| compound | symmetry | case | method | electron work function [eV] |
|---|---|---|---|---|
| ZrRe2Be6 | Pmmn | (130) surface | ML-r²SCAN | 4.4 |
| Ba2Co4AgGe3 | P-4m2 | (112) surface | ML-r²SCAN | 3.2 |
| BaPtGe(101̄1) slab | R3̄m, #166 | - | ML-r²SCAN | 2.8 |
| SrLa₂MgN(100) slab | P4/mmm, #123 | - | ML-r2SCAN+rVV10 | 2.6 |
| ZnZr₃O(0001) slab | R3̄m, #166 | - | ML-r²SCAN | 4.1 |
| Sc₅CCl₈(112̄) slab | C2/m, #12 | - | ML-r2SCAN+D4 | 3.4 |
| HfIr₃B(111) slab | Pm3̄m, #221 | - | ML-r²SCAN | 5.3 |
| VIr₃O₈(010) slab | Immm, #71 | - | ML-r²SCAN | 5.9 |
| Zn3Ni6Al | P21/m | (100) surface | ML-r²SCAN | 4.5 |
| V2Ga | C2/m | (110) surface | ML-r²SCAN | 4.3 |
| Ru2HfSb | I4/mmm | (102) surface | ML-r²SCAN | 4.0 |
| La₆AgIn₅(010) slab | Cmmm, #65 | - | ML-r²SCAN | 3.2 |